# Learned estimates of DFT results for real and hypothetical materials

V5Bi4 in I4/m, no. 87, (110) surface
functional: ML-r²SCAN
azimuthally averaged tensile surface stress: 0.10 N/m